Estimated by a model fitted to DFT

The phosphorus–calcium complex (P_Hf–Ca_Hf) in baddeleyite-type HfO2 was studied in ML-predicted HSE06 hybrid DFT (remark: shallow levels aren't counted), where its double donor level (2+/1+) above Ev equals 0.21 eV.
Within surrogate HSE06 hybrid DFT, the potassium–tin complex (K_i–Sn_Ga) in wurtzite GaN [P63mc] (remark: shallow levels aren't counted) is found to have a transition level (2+/0) above Ev of 3.09 eV.
Within surrogate HSE06 hybrid DFT, the nickel–chromium complex (Ni_i–Cr_i) in diamond cubic Si (remark: shallow levels aren't counted) is found to have a donor level (1+/0) above Ev of 1.06 eV.
The yttrium–molybdenum complex (Y_Al–Mo_Al) in corundum (Al2O3) was studied in ML-predicted HSE06 hybrid DFT (remark: shallow levels aren't counted), where its acceptor level (0/1−) above Ev equals 6.1 eV.
Within estimated HSE06 hybrid DFT, the scandium–palladium complex (Sc_Si–Pd_Si) in 4H-SiC [P63mc] (remark: shallow levels aren't counted) is found to have a double acceptor level (1−/2−) above Ev of 1.61 eV.
Within ML-HSE06 hybrid DFT, the oxygen–zinc complex (O_i–Zn_Ga) in β-Ga2O3 [C2/m] (remark: shallow levels aren't counted) is found to have an acceptor level (0/1−) above Ev of 2.09 eV.
The sodium–strontium complex (Na_i–Sr_Si) in α-quartz SiO2 [P3221] was studied in surrogate HSE06 hybrid DFT (remark: shallow levels aren't counted), where its acceptor level (0/1−) above Ev equals 2.37 eV.
Vanadium on a lattice site next to germanium on a lattice site in cubic diamond (C) was studied in estimated HSE06 hybrid DFT (remark: shallow levels aren't counted), where its donor level (1+/0) above Ev equals 2.66 eV.
Within ML-predicted HSE06 hybrid DFT, the carbon–vacancy complex (C_i–V_La) in A-type La2O3 (remark: shallow levels aren't counted) is found to have a transition level (1+/1−) above Ev of 3.48 eV.
Within ML-estimated HSE06 hybrid DFT, the calcium–boron complex (Ca_Ge–B_Ge) in α-quartz GeO2 [P3121] (remark: shallow levels aren't counted) is found to have a donor level (1+/0) above Ev of 1.08 eV.